Values estimated by a neural network for known or invented materials:

Within ML-r2SCAN meta-GGA, Ta$_4$Ti$_3$VSi$_4$ (P-6m2, No. 187) is found to have an estimated energy gap of 0.00 eV.
Within ML-r2SCAN meta-GGA, Ca$_2$GaTaO$_6$ (C2/m, No. 12) is found to have an estimated energy gap of 4.70 eV.
Within ML-r2SCAN meta-GGA, Ga$_3$Sn$_2$ (R-3m, No. 166) is found to have an estimated energy gap of 0.00 eV.
NiCo2 (Cmcm) was studied in ML-r2SCAN meta-GGA, where its estimated energy gap equals 0.00 eV.
Within ML-r2SCAN+rVV10, HfZr2S6 (P-31m) is found to have an estimated energy gap of 1.23 eV.
MgAlB$_4$ (P6/mmm, No. 191) was studied in ML-r2SCAN+rVV10, where its estimated energy gap equals 0.00 eV.
CaLa$_2$Ag$_2$Fe$_7$ (R-3m, No. 166) was studied in ML-r2SCAN meta-GGA, where its estimated energy gap equals 0.00 eV.
K$_3$BiO (Aem2, No. 39) was studied in ML-r2SCAN+rVV10, where its estimated energy gap equals 0.72 eV.
WAl$_{12}$ (Im-3, No. 204) was studied in ML-r2SCAN meta-GGA, where its estimated energy gap equals 0.00 eV.
CuTa2S4 (P3m1) was studied in ML-r2SCAN+rVV10, where its estimated energy gap equals 0.00 eV.
Within ML-r2SCAN meta-GGA, Rb$_3$B$_3$Se$_{10}$ (P-1, No. 2) is found to have an estimated energy gap of 1.95 eV.
Within ML-r2SCAN+rVV10, MgBeSe$_2$ (P-4m2, No. 115) is found to have an estimated energy gap of 3.09 eV.
Within ML-r2SCAN+rVV10, SiSn$_2$S$_3$O$_3$ (Pnma, No. 62) is found to have an estimated energy gap of 1.69 eV.
Co$_2$P$_2$O$_5$ (C2, No. 5) was studied in ML-r2SCAN+U, where its estimated energy gap equals 1.94 eV.
Pt$_3$AgSi$_5$ (P3m1, No. 156) was studied in ML-r2SCAN meta-GGA, where its estimated energy gap equals 0.00 eV.
Within ML-r2SCAN meta-GGA, ordered Ta$_{0.5}$Nb$_{0.5}$Al$_3$ (P4/mmm, No. 123) is found to have an estimated energy gap of 0.00 eV.
Within ML-r2SCAN meta-GGA, Nb2CPo (P1) is found to have an estimated energy gap of 0.00 eV.
Within ML-r2SCAN meta-GGA, AgMgAsS$_3$ (P2$_1$3, No. 198) is found to have an estimated energy gap of 2.63 eV.
ZrZn$_4$CuAg (P4/mbm, No. 127) was studied in ML-r2SCAN meta-GGA, where its estimated energy gap equals 0.00 eV.
Within ML-r2SCAN+U, MoF$_4$ (Cm, No. 8) is found to have an estimated energy gap of 2.26 eV.
PdMo (Pm-3m, No. 221) was studied in ML-r2SCAN meta-GGA, where its estimated energy gap equals 0.00 eV.
Within ML-r2SCAN meta-GGA, Mg$_2$CoIr$_3$ (P2$_1$/m, No. 11) is found to have an estimated energy gap of 0.00 eV.
K$_5$Al$_3$Co$_8$Bi$_3$Sb$_{24}$ (C2, No. 5) was studied in ML-DFT (PBEsol), where its estimated energy gap equals 0.00 eV.
Ni$_4$Ge$_5$Te$_3$ (P-1, No. 2) was studied in ML-r2SCAN meta-GGA, where its estimated energy gap equals 0.00 eV.